Rough figures, taken from calculations and perturbed at random.

The lowest energy found relative to the nearest pair (charge +4, 4.35 Å apart) that approximate r²SCAN assigns to the N_C–Cl_C complex in 4H-SiC (remark: Cl_C–N_C(+4) may not be converged) is about -0.17 eV.
Evaluating the free energy of segregation to grain boundaries for technetium in nickel at 650 K with approximate r²SCAN gives about -0.07 eV.
In the case of Na on Cu's site next to interstitial H in Cu2O (Pn-3m) (remark: Na_Cu–H_i(-1) is lower with its parts further apart), the transition level above valence band (0/-1) from approximate HSE06 is about 1.86 eV.
The approximate PBE0 value of the binding energy (positive if they attract) (C_Si(-2) + Ti_Si(-2) → C_Si–Ti_Si(-4)) for the Ti_Si–C_Si complex in beta-Si3N4 (remark: some electrons of C_Si–Ti_Si(-4) may be the host's own; C_Si–Ti_Si(-4) may not be converged) is about 0.02 eV.
Evaluating the hole barrier from the first layer into the second for the CdTe–Mg0.5625Cd0.4375Te heterointerface, (001) orientation, at the in-plane lattice constant of CdTe with approximate HSE06 + spin-orbit coupling gives about 0.34 eV.
Applied to BiOCl on WTeS (remark: this method failed a lab check: barrier for holes), approximate r2SCAN+rVV10 with HSE06 band edges gives the hole barrier from the lower sheet into the upper as 2.29 eV.
What does approximate r²SCAN give for the migration barrier (within the (1 0 0) plane) of P_i diffusion in HfO2 (P21/c, No. 14, monoclinic, singly negative)? 1.34 eV.
For Br as an interstitial at the interface of Ge on Si(110) (1.59×10¹⁴ per cm²) (remark: another sort of site lies lower), the approximate r²SCAN partition energy (inside Ge less inside Si) is about -0.2 eV.
The approximate HSE06 functional places the binding energy (positive if they attract) (between neutral defects) for the Zr_Hf–Sc_Hf complex in baddeleyite-type HfO2 at 0.4 eV.
Next is the interface of Al0.25Ga0.75As grown on (001) GaAs, where approximate HSE06 puts the valence band offset (Al0.25Ga0.75As less GaAs) at about -0.18 eV.
Property: migration barrier (in all three dimensions); system: In_i diffusion in Ge (Fd-3m, No. 227, diamond-cubic, singly positive); approximate r²SCAN value: about 1.3 eV.
Within the approximate r²SCAN approximation, the migration barrier (in all three dimensions) for P_i diffusion in ZnSe (F-43m, No. 216, zinc-blende, singly negative) takes the value 0.88 eV.
The table lists the approximate r2SCAN+rVV10 with HSE06 band edges hole barrier for a Fm-3m Ca(100) contact to I-42m Cu2ZnGeSe4(001) (remark: this method failed a lab check: a barrier's change between two metals on one substrate) as about 1.35 eV.
The short answer is that the approximate r²SCAN solute-vacancy binding energy (positive if they attract) for migration of the Zn_Ni–v_Ni pair in Ni (Fm-3m, No. 225, fcc) is 0.09 eV.
According to approximate r²SCAN, the lowest energy found relative to the nearest pair (charge -2, 3.5 Å apart) for the N_O–Mg_Al complex in θ-Al2O3 equals about -0.41 eV.
Approximate r2SCAN+rVV10 with HSE06 band edges electron barrier from the lower sheet into the upper for a HfSSe/PdSe2 van der Waals heterostructure: about -0.92 eV.
With approximate HSE06, the migration barrier (along [0 1 0]) for migration of the C_O–v_O pair in Al2O3 (C2/m, No. 12, θ-phase, doubly negative) (remark: At the highest saddle the closed shell isn't the lowest electronic state) is about 4.21 eV.
Going by approximate HSE06, the binding energy (positive if they attract) (between neutral defects) for Al on Ti's site next to Sc on Ti's site in tetragonal SrTiO3 (I4/mcm) (remark: sensitive to the host's soft mode; the perfect host can distort, which the reference lacks; the host may rearrange around Al_Ti–Sc_Ti(0)) should be 0.98 eV.
